ML-hybrid DFT (HSE06) predicts that RbUCl6 in R-3 has an estimated band gap of 3.4 eV.